Machine-learning estimates, not calculations

According to ML-predicted r²SCAN+rVV10, the HfH2(112) [I4/mmm]/MoB2(10-11) [R-3m] interface has a work of separation W_sep of 2.91 J/m2.

At the ML-predicted r²SCAN+rVV10 level, the Pd4Se(100) [P-42_1c]/Pt2Si(112) [I4/mmm] interface shows a work of separation W_sep of 3.43 J/m2.

At the ML-predicted r²SCAN+rVV10 level, the Fe(110) [Im-3m]/NbN(10-10) [P-6m2] interface shows a work of separation W_sep of 3.34 J/m2.

At the ML-predicted r²SCAN+rVV10 level, the ZnS(110) [F-43m]/LiAlGe(110) [F-43m] interface shows a work of separation W_sep of 0.68 J/m2.

At the ML-predicted r²SCAN+rVV10 level, the YRh2(111) [Fd-3m]/Ta2N(0001) [P-31m] interface shows a work of separation W_sep of 4.19 J/m2.

According to ML-predicted r²SCAN+rVV10, the Ra(110) [Im-3m]/CuMnAs(001) [P4/nmm] interface has a work of separation W_sep of 1.87 J/m2.

According to ML-predicted r²SCAN+rVV10, the Nb5Si3(110) [I4/mcm]/HfB12(110) [Fm-3m] interface has a work of separation W_sep of 4.93 J/m2.

According to ML-predicted r²SCAN+rVV10, the TiC(100) [Fm-3m]/LaGaO3(100) [Pnma] interface (remark: this method failed a lab check: work of separation) has a work of separation W_sep of 1.43 J/m2.

According to ML-predicted r²SCAN+rVV10, I4/mmm Ba2HfS4(110) on R-3m NaScO2(0001) has a work of separation W_sep of 0.46 J/m2.

At the ML-predicted r²SCAN+rVV10 level, the Ta5B6(010) [Cmmm]/Ni3C(10-14) [R-3c] interface shows a work of separation W_sep of 5.66 J/m2.

At the ML-predicted r²SCAN+rVV10 level, the HfRu(111) [Pm-3m]/GeSe(100) [Pnma] interface (remark: this method failed a lab check: work of separation) shows a work of separation W_sep of 3.06 J/m2.

According to ML-predicted r²SCAN+rVV10, the W(110) [Im-3m]/GaAs(100) [F-43m] interface (remark: this method failed a lab check: work of separation) has a work of separation W_sep of 3.21 J/m2.

At the ML-predicted r²SCAN+rVV10 level, the PtAl(100) [P2_13]/NaF(100) [Fm-3m] interface (remark: this method failed a lab check: work of separation) shows a work of separation W_sep of 0.6 J/m2.

At the ML-predicted r²SCAN+rVV10 level, the CuScS2(11-20) [P3m1]/CaBr2(010) [Pnnm] interface shows a work of separation W_sep of 0.65 J/m2.

According to ML-predicted r²SCAN+rVV10, the Hf(0001) [P6_3/mmc]/Ni2Si(101) [Pnma] interface has a work of separation W_sep of 4.61 J/m2.

At the ML-predicted r²SCAN+rVV10 level, the Mo3Ge(111) [Pm-3n]/Tl(10-11) [P6_3/mmc] interface shows a work of separation W_sep of 2.15 J/m2.

At the ML-predicted r²SCAN+rVV10 level, the Ga(111) [Cmce]/Sb2Te2Se(0001) [R-3m] interface (remark: this method failed a lab check: work of separation) shows a work of separation W_sep of 0.5 J/m2.

According to ML-predicted r²SCAN+rVV10, F-43m ZnSe(100) on P42/ncm AuBr(001) has a work of separation W_sep of 0.3 J/m2.

At the ML-predicted r²SCAN+rVV10 level, the TaNi2(112) [I4/mmm]/Bi2Te2Se(0001) [R-3m] interface (remark: this method failed a lab check: work of separation) shows a work of separation W_sep of 1.67 J/m2.

According to ML-predicted r²SCAN+rVV10, the VH2(110) [Fm-3m]/PbSe(100) [Fm-3m] interface (remark: this method failed a lab check: work of separation) has a work of separation W_sep of 1.13 J/m2.

At the ML-predicted r²SCAN+rVV10 level, the HfIr3(100) [Pm-3m]/YSi2(10-11) [P6/mmm] interface shows a work of separation W_sep of 4.81 J/m2.

At the ML-predicted r²SCAN+rVV10 level, the MnAs(10-10) [P6_3/mmc]/Pd4S(110) [P-42_1c] interface shows a work of separation W_sep of 2.54 J/m2.

According to ML-predicted r²SCAN+rVV10, the FeNi(101) [P4/mmm]/SrAg5(0001) [P6/mmm] interface has a work of separation W_sep of 2.55 J/m2.

At the ML-predicted r²SCAN+rVV10 level, the WN(10-12) [P-6m2]/BaAg5(0001) [P6/mmm] interface shows a work of separation W_sep of 2.46 J/m2.